Machine-learning estimates:

crystal	method	remark	formation energy [eV/atom]
amorphous Sb78Ga6Te12Se4	ML-r2SCAN+rVV10	a learned potential made the glass	0.06
amorphous Hf54Si35Sr11 oxynitride with 43% N	ML-r2SCAN+rVV10	a learned potential made the glass	-2.54
amorphous Ge39As5Bi56	ML-r2SCAN+rVV10	a learned potential made the glass	0.13
non-crystalline Ge$_{0.11}$B$_{0.1}$C$_{0.72}$N$_{0.07}$ (ρ = 3.133 g/cm³)	ML-r2SCAN+rVV10	a learned potential made the glass	0.46
non-crystalline In$_{0.13}$Te$_{0.74}$Se$_{0.13}$	ML-r2SCAN+rVV10	a learned potential made the glass	-0.05
non-crystalline Zn$_{0.06}$Sb$_{0.17}$S$_{0.77}$	ML-r2SCAN+rVV10	a learned potential made the glass	-0.08
non-crystalline HfSiZrO$_{x}$N$_{y}$ (Hf:Si:Zr = 62:29:9, O:N = 50:50)	ML-r2SCAN+rVV10	a learned potential made the glass	-2.47
amorphous Ge51Te28Se21	ML-r2SCAN+rVV10	a learned potential made the glass	0.00
amorphous Si85Ba15 oxide	ML-r2SCAN+rVV10	a learned potential made the glass	-3.04
amorphous B52La28Si10Ti10 oxide	ML-r2SCAN+rVV10	a learned potential made the glass	-3.07
amorphous Ta58Pb31Si11 oxide	ML-r2SCAN+rVV10	a learned potential made the glass	-2.69
amorphous Si88Y12 oxynitride with 50% N	ML-r2SCAN+rVV10	a learned potential made the glass	-2.04